Surrogate-model predictions for real and hypothetical materials (not first-principles results).

* CaAl(BO3)F2 (P-62c): ML-r²SCAN r2SCAN electronic dielectric constant 2.47